Estimated by a model fitted to DFT

- F-43m YPtSb (100)/P4mm BaTiO3 (100): ML-estimated r2SCAN+rVV10 work per unit area to separate the interface into two free surfaces 1.31 J m-2
- P63/mmc Zr (0001)/R-3m Sr3V2O8 (0001): ML-estimated r2SCAN+rVV10 (remark: this method failed a lab check: work of separation) work per unit area to separate the interface into two free surfaces 1.71 J m-2
- Pm-3m RuAl (110)/F-43m InAs (100): ML-estimated r2SCAN+rVV10 (remark: this method failed a lab check: work of separation) work per unit area to separate the interface into two free surfaces 2.39 J m-2
- P63/mmc Tc (10-11)/P63mc CdSe (10-10): ML-estimated r2SCAN+rVV10 (remark: this method failed a lab check: work of separation) work per unit area to separate the interface into two free surfaces 1.75 J m-2
- P2/c ScNbO4(110) on F-43m CdS(110): ML-estimated r2SCAN+rVV10 work per unit area to separate the interface into two free surfaces 0.49 J m-2
- P63/mmc ZrNi3 (10-10)/Pnma Nb2C (100): ML-estimated r2SCAN+rVV10 work per unit area to separate the interface into two free surfaces 3.75 J m-2
- Fm-3m Ag (111)/Pm-3m FeNi3 (111): ML-estimated r2SCAN+rVV10 work per unit area to separate the interface into two free surfaces 2.81 J m-2
- Ibam Ti6Ge5(010) on Pbcn BiVO4(010): ML-estimated r2SCAN+rVV10 (remark: this method failed a lab check: work of separation) work per unit area to separate the interface into two free surfaces 1.51 J m-2
- SrO (001) (rock salt structure)/Zn (0001) interface: ML-estimated r2SCAN+rVV10 (remark: this method failed a lab check: a work of adhesion's change between two substrates) reversible work per unit area to separate the interface into two free surfaces 0.79 J m-2
- CaMoO4 (112) (scheelite structure)/Cu (111) interface: ML-estimated r2SCAN+rVV10 (remark: this method failed a lab check: a work of adhesion's change between two substrates) reversible work per unit area to separate the interface into two free surfaces 0.7 J m-2
- Im-3m Mo (110)/Pmn21 Ag3AsS4 (010): ML-estimated r2SCAN+rVV10 (remark: this method failed a lab check: work of separation) work per unit area to separate the interface into two free surfaces 2.66 J m-2
- Im-3m V (110)/I4/mmm SrGa4 (112): ML-estimated r2SCAN+rVV10 work per unit area to separate the interface into two free surfaces 2.88 J m-2
- R-3m Bi (01-12)/P42/mnm ZnSb2O6 (100): ML-estimated r2SCAN+rVV10 (remark: this method failed a lab check: work of separation) work per unit area to separate the interface into two free surfaces 0.75 J m-2
- Sr(111) on OsB2(110) (ruthenium diboride structure): ML-estimated r2SCAN+rVV10 (remark: this method has passed no lab check, and failed one on pairs that react) reversible work per unit area to separate the interface into two free surfaces 2.16 J m-2
- Nb2C (01−12) (anti-CdI2 structure)/La (111) interface: ML-estimated r2SCAN+rVV10 (remark: this method has passed no lab check, and failed one on pairs that react) reversible work per unit area to separate the interface into two free surfaces 2.75 J m-2
- Fm-3m PbS(100) on F-43m ScNiBi(100): ML-estimated r2SCAN+rVV10 work per unit area to separate the interface into two free surfaces 1.61 J m-2
- Pnnm Pd2B (110)/Pm-3m LaPb3 (110): ML-estimated r2SCAN+rVV10 work per unit area to separate the interface into two free surfaces 2.19 J m-2
- Fm-3m Ir(100) on C2/m Ni3Sn4(100): ML-estimated r2SCAN+rVV10 work per unit area to separate the interface into two free surfaces 3.86 J m-2
- Fm-3m Pd (100)/Fm-3m HoS (100): ML-estimated r2SCAN+rVV10 work per unit area to separate the interface into two free surfaces 2.91 J m-2
- P-3m1 ZrSe2 (0001)/Fm-3m RbCl (100): ML-estimated r2SCAN+rVV10 work per unit area to separate the interface into two free surfaces 0.2 J m-2
- Pnnm OsSb2(110) on P41212 TeO2(101): ML-estimated r2SCAN+rVV10 work per unit area to separate the interface into two free surfaces 0.46 J m-2
- P6322 Ni3N (0001)/F-43m GaAs (111)A: ML-estimated r2SCAN+rVV10 (remark: this method failed a lab check: work of separation) work per unit area to separate the interface into two free surfaces 2.47 J m-2
- Fm-3m Co2FeAl(110) on I4/mmm Bi2O2Se(112): ML-estimated r2SCAN+rVV10 (remark: this method failed a lab check: work of separation) work per unit area to separate the interface into two free surfaces 1.4 J m-2
- BeO (10−10) (wurtzite structure)/Tl (0001) interface: ML-estimated r2SCAN+rVV10 (remark: this method failed a lab check: a work of adhesion's change between two substrates) reversible work per unit area to separate the interface into two free surfaces 0.45 J m-2
- Fd-3m PrPt2(100) on P4/nmm Ba2OTe(001): ML-estimated r2SCAN+rVV10 (remark: this method failed a lab check: work of separation) work per unit area to separate the interface into two free surfaces 0.96 J m-2
- Pnma SrV2O6 (100)/P21/m V2O5 (001): ML-estimated r2SCAN+rVV10 work per unit area to separate the interface into two free surfaces 0.3 J m-2
- P63/mmc PtSb(10-10) on Cmcm SrSn(010): ML-estimated r2SCAN+rVV10 work per unit area to separate the interface into two free surfaces 1.07 J m-2
- P63/mmc NiSb (10-10)/P21 HfZrO4 (10-2) [ferroelectric hafnia (210)]: ML-estimated r2SCAN+rVV10 (remark: this method failed a lab check: work of separation) work per unit area to separate the interface into two free surfaces 0.61 J m-2
- R-3c LaAlO3 (10-14)/R-3m RbErO2 (10-14): ML-estimated r2SCAN+rVV10 work per unit area to separate the interface into two free surfaces 1.14 J m-2
- P-6m2 NbN(10-10) on Cmc21 Cs2Se3(010): ML-estimated r2SCAN+rVV10 (remark: this method failed a lab check: work of separation) work per unit area to separate the interface into two free surfaces 0.48 J m-2
- Pnma SrGd2O4 (100)/P63/mmc MoSe2 (0001): ML-estimated r2SCAN+rVV10 work per unit area to separate the interface into two free surfaces 0.47 J m-2
- Pm-3m SrTl(111) on Im-3m Na(100): ML-estimated r2SCAN+rVV10 work per unit area to separate the interface into two free surfaces 0.87 J m-2